# Output of a DFT surrogate for possibly hypothetical materials

FrErTe2 (P63/mmc), Fr migration by the interstitial mechanism, charge: 1, path: the easiest / ML-r²SCAN+rVV10 on a learned potential's paths / migration energy barrier 0.19 eV
Ag2HgSiSe2S2 (No. 5), Ag interstitial migration, ion charge: 1, path: the easiest / ML-r²SCAN on a learned potential's paths / migration energy barrier 0.15 eV
ScMg4Cu5 (P4/mmm), Mg migration by the interstitial mechanism, path: the easiest / ML-r²SCAN on a learned potential's paths / migration energy barrier 0.19 eV
Zn2CO4 (P4322), O migration by the vacancy mechanism, charge: -2, path: the easiest / ML-HSE06 on a learned potential's paths / migration energy barrier 0.90 eV
Rb2Y2(SeS3)3F2 (No. 8), F interstitial migration, ion charge: -1, path: the easiest / ML-r²SCAN on a learned potential's paths / migration energy barrier 0.51 eV
BaMnPbO4 (No. 142), O interstitial migration, path: the easiest / ML-r²SCAN+U on a learned potential's paths / migration energy barrier 0.93 eV
NZn (No. 51), vacancy-mediated N self-diffusion, path: the easiest / ML-r²SCAN on a learned potential's paths / migration energy barrier 1.40 eV
LuV3O9 (P21/m), Lu migration by the vacancy mechanism, charge: 3, path: the easiest / ML-r²SCAN on a learned potential's paths / migration energy barrier 2.55 eV
Sr2Ge7O16 (No. 148), vacancy-mediated Sr self-diffusion, ion charge: 2, path: the easiest / ML-HSE06 on a learned potential's paths / migration energy barrier 1.73 eV
In3GaCu4Te8 (No. 31), vacancy-mediated Cu self-diffusion, path: the easiest / ML-r²SCAN on a learned potential's paths / migration energy barrier 1.00 eV
BaAl5 (No. 191), Al interstitial migration, path: the easiest / ML-r²SCAN on a learned potential's paths / migration energy barrier 0.39 eV
alumotantite (AlTaO4), vacancy-mediated Al self-diffusion, ion charge: 3, path: the easiest / ML-HSE06 on a learned potential's paths / migration energy barrier 1.82 eV
MnMg2 (P-62c), Mn migration by the vacancy mechanism, path: the easiest / ML-r²SCAN on a learned potential's paths / migration energy barrier 0.79 eV
Tl3Si26 (No. 160), Si interstitial migration, path: the easiest / ML-r²SCAN on a learned potential's paths / migration energy barrier 0.59 eV
Mo2NiGa2 (No. 71), Ga interstitial migration, path: the easiest / ML-r²SCAN on a learned potential's paths / migration energy barrier 0.56 eV
VFeBWO7 (P21/c), O migration by the interstitial mechanism, path: the easiest / ML-r²SCAN on a learned potential's paths / migration energy barrier 0.66 eV
Y3Si2 (No. 71), Si interstitial migration, path: the easiest / ML-r²SCAN on a learned potential's paths / migration energy barrier 1.22 eV
SrSn5 (No. 191), Sn interstitial migration, path: the easiest / ML-r²SCAN on a learned potential's paths / migration energy barrier 0.13 eV
Y5B3O (P63/mcm), O migration by the interstitial mechanism, path: the easiest / ML-r²SCAN on a learned potential's paths / migration energy barrier 1.17 eV
LuCrO4 (No. 12), Lu interstitial migration, ion charge: 3, path: the easiest / ML-r²SCAN+U on a learned potential's paths / migration energy barrier 1.04 eV
Al7TaO8 (Fm-3m), O migration by the vacancy mechanism, path: the easiest / ML-r²SCAN on a learned potential's paths / migration energy barrier 2.30 eV
Mg6HfO8 (Fm-3m), O migration by the vacancy mechanism, charge: -2, path: the easiest / ML-HSE06 on a learned potential's paths / migration energy barrier 1.72 eV
Ra2HfTiO6 (No. 225), vacancy-mediated O self-diffusion, ion charge: -2, path: the easiest / ML-r²SCAN on a learned potential's paths / migration energy barrier 0.77 eV
Li2RaSe2 (No. 139), Se interstitial migration, path: the easiest / ML-HSE06 on a learned potential's paths / migration energy barrier 0.30 eV
rock-salt YO, O interstitial migration, path: the easiest / ML-r²SCAN on a learned potential's paths / migration energy barrier 1.10 eV
Hf3Ga4C6 (No. 166), Ga interstitial migration, path: the easiest / ML-r²SCAN on a learned potential's paths / migration energy barrier 0.97 eV
ScIn2Pd5 (No. 139), vacancy-mediated Pd self-diffusion, path: the easiest / ML-r²SCAN on a learned potential's paths / migration energy barrier 1.00 eV
PrMoO3 (Pnma), O migration by the interstitial mechanism, charge: -2, path: the easiest / ML-HSE06 on a learned potential's paths / migration energy barrier 0.61 eV
In6Si10Pt5S18 (No. 188), Pt interstitial migration, ion charge: 2, path: the easiest / ML-r²SCAN+rVV10 on a learned potential's paths / migration energy barrier 1.29 eV
GdLuBi8O16 (R-3), O migration by the vacancy mechanism, path: the easiest / ML-r²SCAN on a learned potential's paths / migration energy barrier 0.85 eV
Ba2C (No. 166), Ba interstitial migration, path: the easiest / ML-r²SCAN+rVV10 on a learned potential's paths / migration energy barrier 0.22 eV
BaCa2Cr12 (No. 62), Ca interstitial migration, path: the easiest / ML-r²SCAN on a learned potential's paths / migration energy barrier 0.45 eV